ML-DFT-r2SCAN gives orthorhombic La3Ni4Al4 (Immm, no. 71) an interband ε_2 at 1.5 eV of 25.7.
ML-DFT-r2SCAN predicts that tetragonal PdInSi5 (P4/mmm, no. 123) has an interband ε_2 at 1.5 eV of 33.9.